Output of a DFT surrogate for known or invented materials (not first-principles results):

CuNi5Zn4 [P4/mmm] by ML-r²SCAN → unscreened plasma energy of the conduction electrons 5.48 eV
AuPd5Pt6 [Immm] by ML-r²SCAN → unscreened plasma energy of the conduction electrons 5.69 eV
YRhCuSi2 [I-4m2] by ML-r²SCAN → unscreened plasma energy of the conduction electrons 4.84 eV
C12LiNa [Pmmm] by ML-r²SCAN → unscreened plasma energy of the conduction electrons 4.75 eV
Ba3Pd3Si8 [Immm] by ML-r²SCAN → unscreened plasma energy of the conduction electrons 2.87 eV
CaIr3Mg2 [Cmmm] by ML-r²SCAN → unscreened plasma energy of the conduction electrons 6.23 eV
FeZr2C3 [Immm] by ML-r²SCAN → unscreened plasma energy of the conduction electrons 2.90 eV
Al2Au2La [P4/nmm] by ML-r²SCAN → unscreened plasma energy of the conduction electrons 4.78 eV
SrLaAu2 [P4/mmm] by ML-r²SCAN → unscreened plasma energy of the conduction electrons 4.88 eV
LaPtSi4 [Cmcm] by ML-r²SCAN → unscreened plasma energy of the conduction electrons 4.24 eV
MnTi4W2 [P-1] by ML-r²SCAN → unscreened plasma energy of the conduction electrons 2.93 eV
LiMnZn6 [P4/mmm] by ML-r²SCAN → unscreened plasma energy of the conduction electrons 6.34 eV